(110)-oriented Sr9Y2S12 surface [C2/m], from the bulk band edges
functional: ML-HSE06
ionization potential: 5.25 eV

(110)-oriented ordered BaTe0.25Se0.5S0.25 surface [Imma], from the bulk band edges
functional: ML-r2SCAN+rVV10
ionization potential: 4.59 eV

(011)-oriented LiMnTlS2O8 surface [P2/m], from the bulk band edges
functional: ML-r2SCAN+U
ionization potential: 6.37 eV

Zn3(PO4)2 (zinc phosphate) [P21/c], (001)-oriented surface, from the bulk band edges
functional: ML-HSE06
ionization potential: 8.33 eV

(010)-oriented HgGeS surface [Pmn21], from the bulk band edges
functional: ML-r2SCAN+rVV10
ionization potential: 4.91 eV

(0001)-oriented SrBi2O4 surface [R-3m], from the bulk band edges
functional: ML-r2SCAN+rVV10
ionization potential: 4.72 eV

(100)-oriented Sr2Co(PO4)2 surface [P21/c], from the bulk band edges
functional: ML-HSE06
ionization potential: 6.25 eV

(110)-oriented Cs2Si12H12 surface [Fm-3], from the bulk band edges
functional: ML-r²SCAN
ionization potential: 5.35 eV

(100)-oriented Ba2SrI3N surface [C2/m], from the bulk band edges
functional: ML-r²SCAN
ionization potential: 5.04 eV

Gd6WO12 [R-3], (11-20) surface, from the bulk band edges
functional: ML-r²SCAN
ionization potential: 4.07 eV

(11-20)-oriented CuHTaO4 surface [R-3], from the bulk band edges
functional: ML-HSE06
ionization potential: 8.58 eV

(100)-oriented CaCuV2O7 surface [P2/c], from the bulk band edges
functional: ML-HSE06
ionization potential: 8.10 eV